Machine-learning estimates, not calculations

MgO in Fm-3m, single Ge atom replacing Mg paired with Li on the Mg sublattice at nearest-neighbour distance | estimated HSE06 | binding energy (positive if they attract) (Ge_Mg(0) + Li_Mg(-1) → Ge_Mg–Li_Mg(-1)): 0.19 eV
β-Si3N4, 1NN complex of In occupying one Si site with interstitial H | ML-estimated HSE06 (remark: shallow levels aren't counted) | 0/-2 ionization level above the VBM: 4 eV
polar orthorhombic HfO2, La_Hf-Sn_Hf pair | ML-predicted HSE06 | binding energy for all-neutral constituents: 0.25 eV
4H-SiC, one Cu atom in an interstitial position next to a single Sb atom replacing C | ML-estimated HSE06 (remark: shallow levels aren't counted) | E(+2/0) − E_VBM: 2.15 eV
monoclinic ZrO2 in P21/c, Ba in place of one Zr atom paired with a F atom at an interstitial site | surrogate HSE06 | stabilization energy of the pair in Ba_Zr(-2) + F_i(-1) → Ba_Zr–F_i(-3): 0.47 eV
Al2O3, vacancy-mediated Cl_O (V_O partner) in charge state -1, θ-phase | ML-estimated r2SCAN | diffusion barrier: 4.67 eV
monoclinic Ga2O3, Mg on Ga's site next to interstitial F | ML-estimated HSE06 | binding energy of the neutral pair: 0.95 eV
wurtzite BeO in P63mc, substitutional Li on the Be sublattice paired with a Zn_Be substitution | ML-predicted HSE06 (remark: shallow levels aren't counted) | E(0/-1) − E_VBM: 2.13 eV
wurtzite ZnO in P63mc, P on the O sublattice directly beside substitutional Ag on the Zn site | estimated HSE06 | pair binding energy at total charge -1: 0.61 eV
rhombohedral LaAlO3, Na on La's site next to O on La's site | estimated HSE06 (remark: shallow levels aren't counted) | +3/+2 level relative to the VBM: 0.2 eV
ceria (CeO2) in Fm-3m, Ta substituting for Ce in the first coordination shell of the Ta_Ce substitutional defect | ML-estimated HSE06 | binding energy (positive if they attract) (between neutral defects): 0.51 eV
zinc-blende CdTe in F-43m, nearest-neighbour pair of I at a site normally held by Te and substitutional I on the Te site | surrogate HSE06 | neutral-state association energy: -0.21 eV